Machine-learning estimates, not calculations

formula, system, method, remark, transition level above valence band (0/-1) [eV]
diamond-cubic Ge, C on Ge's site next to Co on Ge's site, ML-HSE06, shallow levels aren't counted, 0.39